Machine-learning estimates, not calculations

estimated r²SCAN+rVV10 gives I4/mmm Sr4As2O(001) on Fm-3m NaF(100) an ideal work of separation of 0.4 J/m2. estimated r²SCAN+rVV10 gives B13C2(0001) (R-3m) with a Dy(0001) (P6_3/mmc) overlayer an ideal work of separation of 4.2 J/m2. estimated r²SCAN+rVV10 predicts that YGe3(010) (Cmcm) with a Zr3Al3C5(0001) (P6_3/mmc) overlayer has an ideal work of separation of 2.8 J/m2. estimated r²SCAN+rVV10 predicts that AlPO4(0001) (P3_121) with an YNi2(111) (Fd-3m) overlayer (remark: this method failed a lab check: work of separation) has an ideal work of separation of 3 J/m2. estimated r²SCAN+rVV10 predicts that Pm-3m BaSnO3(110) on Fm-3m NaCl(100) has an ideal work of separation of 0.5 J/m2. estimated r²SCAN+rVV10 gives Pm-3m ScPd3(110) on Cc Ga2Se3(010) (remark: this method failed a lab check: work of separation) an ideal work of separation of 2 J/m2. estimated r²SCAN+rVV10 gives KMgH3(110) (Pm-3m) with a RhTe(10-10) (P6_3/mmc) overlayer (remark: this method failed a lab check: work of separation) an ideal work of separation of 1.2 J/m2. estimated r²SCAN+rVV10 gives I4/mcm CoSn2(110) on Pca21 Bi2MoO6(110) (remark: this method failed a lab check: work of separation) an ideal work of separation of 0.8 J/m2. estimated r²SCAN+rVV10 gives I41/amd Sn(100) on P-3m1 CaCd2Sb2(10-11) (remark: this method failed a lab check: work of separation) an ideal work of separation of 0.6 J/m2. estimated r²SCAN+rVV10 predicts that Ta2GaC(0001) (P6_3/mmc) with a VIr3(100) (Pm-3m) overlayer has an ideal work of separation of 6.8 J/m2. estimated r²SCAN+rVV10 predicts that ZnO2H2(001) (P2_12_12_1) with a SrO2(001) (I4/mmm) overlayer has an ideal work of separation of 0.7 J/m2. estimated r²SCAN+rVV10 predicts that Cu3NbSe4(110) (P-43m) with a ZnCr2O4(110) (Fd-3m) overlayer has an ideal work of separation of 1.3 J/m2. estimated r²SCAN+rVV10 gives the Be(0001)/BaO-terminated BaTiO3(001) (cubic perovskite type) interface (remark: this method failed a lab check: a work of adhesion's change between two substrates) an ideal work of separation of 0.8 J/m2. estimated r²SCAN+rVV10 predicts that SrN6(113) (Fddd) with a PtCoO2(01-12) (R-3m) overlayer (remark: this method failed a lab check: work of separation) has an ideal work of separation of 0.8 J/m2. estimated r²SCAN+rVV10 predicts that AlP(111)B (F-43m) with a TiAl(001) (P4/mmm) overlayer (remark: this method failed a lab check: work of separation) has an ideal work of separation of 3.7 J/m2. estimated r²SCAN+rVV10 gives Cu6Sn5(100) (C2/c) with a TaSb2(001) (C2/m) overlayer an ideal work of separation of 2.4 J/m2. estimated r²SCAN+rVV10 predicts that the CuPd(110)/YB-terminated YB2(11−21) (aluminium diboride type) interface (remark: this method has passed no lab check, and failed one on pairs that react) has an ideal work of separation of 3.6 J/m2. estimated r²SCAN+rVV10 predicts that CaMg2Sb2(10-11) (P-3m1) with an Ag2BaSnSe4(010) (I222) overlayer has an ideal work of separation of 0.4 J/m2. estimated r²SCAN+rVV10 predicts that MgGeN2(100) (Pna2_1) with an AlInN2(010) (Pmc2_1) [wurtzite (10-10)] overlayer has an ideal work of separation of 3.7 J/m2. estimated r²SCAN+rVV10 gives W(110) (Im-3m) with a Ni3Si(110) (Pm-3m) overlayer an ideal work of separation of 5.2 J/m2. estimated r²SCAN+rVV10 predicts that W(110) (Im-3m) with a LuRh2(110) (Fd-3m) overlayer has an ideal work of separation of 4.8 J/m2. estimated r²SCAN+rVV10 predicts that Sc2C(01-11) (P-3m1) with an YSi2(101) (I4_1/amd) overlayer has an ideal work of separation of 2.6 J/m2. estimated r²SCAN+rVV10 gives La(0001) (P6_3/mmc) with a Pt5Se4(001) (P2_1/c) overlayer an ideal work of separation of 2.7 J/m2. estimated r²SCAN+rVV10 gives Ni5Ge3(110) (C2) with a NbN(10-11) (P-6m2) overlayer an ideal work of separation of 3.5 J/m2.